Within ML-r2SCAN, BaCa2MnAl9Ni5 in R-3m, No. 166 is found to have a lowest principal unscreened plasma frequency of 1.72 eV.

intermetallic La2InAl in Fm-3m, No. 225 was studied in ML-r2SCAN+rVV10, where its total magnetic moment per atom equals 0.000 μB per atom.

pyroxene SrCoGe2O6 was studied in ML-r2SCAN+U shifted to the HSE06 gap, where its ideal PCE at 0.5 μm absorber thickness (direct transitions only) equals 0.0 %.

intermetallic TaNb14Rh in P4/mmm, No. 123 was studied in ML-r2SCAN, where its imaginary dielectric function ε2 (interband only) at 1.5 eV equals 29.2.

CuInMnSiAs4 in I-4, No. 82 was studied in ML-HSE06, where its total magnetic moment per atom equals 0.440 μB per atom.

Within ML-r2SCAN, Hf6Zr5B (hafnium zirconium boride) in C2/m, No. 12 is found to have an imaginary dielectric function ε2 (interband only) at 1.5 eV of 27.7.

Within ML-r2SCAN, Au3GeHf in I-42m is found to have an imaginary dielectric function ε2 (interband only) at 1.5 eV of 26.7.

Within ML-r2SCAN, Ni2SeS in Cmm2 is found to have a calculated density of 5.37 g/cm^3.